# Learned estimates of DFT results for known or invented materials (not simulated directly)

ML-r2SCAN+rVV10 run on tetragonal GaSb2Sn4 (P4/nmm) finished: Im ε_inter at ħω = 0.5 eV = 143
ML-DFT (r2SCAN) run on hexagonal CrGe4Ni8V3 (P-6m2) finished: Im ε_inter at ħω = 0.5 eV = 59